Q: What does ML-r2SCAN give for crystalline Zr3TaC4 on amorphous ZrO2 (remark: a learned potential made the glass; this method failed a lab check)?
A: The eWF is 4.08 eV.

Task: estimate the ML-r2SCAN result for the crystalline TaWC2/a-ZrO2 interface (remark: a learned potential made the glass; this method failed a lab check).
Answer: eWF 4.01 eV

Task: estimate the ML-r2SCAN result for largely disordered CdPt on amorphous ZrO2 (remark: a learned potential made the glass; this method failed a lab check).
Answer: eWF 4.44 eV

Task: estimate the ML-r2SCAN result for the Ir3Pd/a-ZrO2 interface (remark: a learned potential made the glass; this method failed a lab check).
Answer: eWF 4.80 eV

Q: What does ML-r2SCAN give for the crystalline Tc3Ta/a-HfSiO4 interface (remark: a learned potential made the glass; this method failed a lab check)?
A: The eWF is 4.42 eV.

Task: estimate the ML-r2SCAN result for crystalline NbAlN2 on amorphous HfSiO4 with 4.5 O/nm² between them (remark: a learned potential made the glass; this method failed a lab check).
Answer: eWF 4.62 eV

Task: estimate the ML-r2SCAN result for the Sn3Ir/a-ZrO2 interface, with 2 interfacial O atoms per nm² (remark: a learned potential made the glass; this method failed a lab check).
Answer: eWF 4.44 eV

Q: What does ML-r2SCAN give for the largely disordered W3La/a-Al2O3 interface (remark: a learned potential made the glass; this method failed a lab check)?
A: The eWF is 3.44 eV.

Task: estimate the ML-r2SCAN result for La3Si on amorphous HfSiO4 (remark: a learned potential made the glass; this method failed a lab check).
Answer: eWF 3.65 eV

Q: What does ML-r2SCAN give for the Mo3Ta/a-Al2O3 interface (remark: a learned potential made the glass; this method failed a lab check)?
A: The eWF is 3.95 eV.

Task: estimate the ML-r2SCAN result for Pb3Zn on amorphous Al2O3 (remark: a learned potential made the glass; this method failed a lab check).
Answer: eWF 4.05 eV

Task: estimate the ML-r2SCAN result for the Rh3Ga/a-ZrO2 interface (remark: a learned potential made the glass; this method failed a lab check).
Answer: eWF 4.55 eV

Task: estimate the ML-r2SCAN result for Bi3Ta on amorphous Al2O3 (remark: a learned potential made the glass; this method failed a lab check).
Answer: eWF 4.40 eV

Q: What does ML-r2SCAN give for CoMo on amorphous HfO2 (remark: a learned potential made the glass; this method failed a lab check)?
A: The eWF is 4.06 eV.

Q: What does ML-r2SCAN give for the HfMn/a-ZrO2 interface (remark: a learned potential made the glass; this method failed a lab check)?
A: The eWF is 3.72 eV.

Q: What does ML-r2SCAN give for the CaTc/a-ZrO2 interface (remark: a learned potential made the glass; this method failed a lab check)?
A: The eWF is 3.56 eV.